## ML phosphorene in contact with As(01-12)
ML-r²SCAN+rVV10 results
Wad (unrelaxed): 0.39 J/m²

## ML MoSi2N4 in contact with TaS2
ML-r²SCAN+rVV10 results
Wad (unrelaxed): 0.32 J/m²

## ML Sb2Te3 in contact with WSi2(110)
ML-r²SCAN+rVV10 results
Wad (unrelaxed): 1.38 J/m²

## ML WSSe (Se side down) in contact with Zr(0001)
ML-r²SCAN+rVV10 results
Wad (unrelaxed): 1.70 J/m²

## ML SnSe in contact with CoSi2(110)
ML-r²SCAN+rVV10 results
Wad (unrelaxed): 1.60 J/m²

## ML PdS2 in contact with Os(0001)
ML-r²SCAN+rVV10 results
Wad (unrelaxed): 2.79 J/m²

## ML MoSSe (Se side down) in contact with MoSi2(110)
ML-r²SCAN+rVV10 results
Wad (unrelaxed): 0.77 J/m²

## ML TiS3 in contact with In(101)
ML-r²SCAN+rVV10 results
Wad (unrelaxed): 0.51 J/m²

## ML GeS in contact with Td-MoTe2
ML-r²SCAN+rVV10 results
Wad (unrelaxed): 0.31 J/m²

## ML TiS3 in contact with VTe2
ML-r²SCAN+rVV10 results
Wad (unrelaxed): 0.31 J/m²

## ML WSe2 in contact with VTe2
ML-r²SCAN+rVV10 results
Wad (unrelaxed): 0.29 J/m²

## ML BiOCl in contact with CoSi2(111)
ML-r²SCAN+rVV10 results
Wad (unrelaxed): 0.26 J/m²